{"formula": "Ag(111) on BN(110) (zinc blende type)", "xc": "ML-r²SCAN+rVV10 with HSE06 band edges", "n-type SBH [eV]": 2.1}
{"formula": "Re(0001) on La-ended La2SiO5(010) (X1 oxyorthosilicate structure)", "xc": "ML-r²SCAN+rVV10 with HSE06 band edges", "n-type SBH [eV]": 2.3}
{"formula": "Ba(110) on wurtzite-structured ZnO(10−10)", "xc": "ML-r²SCAN+rVV10 with HSE06 band edges", "n-type SBH [eV]": -0.5}
{"formula": "Rh(001) on β-NaFeO2-structured LiGaO2(010)", "xc": "ML-r²SCAN+rVV10 with HSE06 band edges", "n-type SBH [eV]": 1.9}
{"formula": "Na(110) on Nb2O5(111) (B-type pentoxide structure)", "xc": "ML-r²SCAN+rVV10 with HSE06 band edges", "n-type SBH [eV]": 0.2}
{"formula": "Sb(0001) on spinel-structured MgGa2O4(001)", "xc": "ML-r²SCAN+rVV10 with HSE06 band edges", "n-type SBH [eV]": 1.9}
{"formula": "AgMg(110) on berlinite-structured AlPO4(10−12)", "xc": "ML-r²SCAN+rVV10 with HSE06 band edges", "n-type SBH [eV]": 2.2}
{"formula": "Pt(001) on fluorite-structured CaF2(110)", "xc": "ML-r²SCAN+rVV10 with HSE06 band edges", "n-type SBH [eV]": 5.4}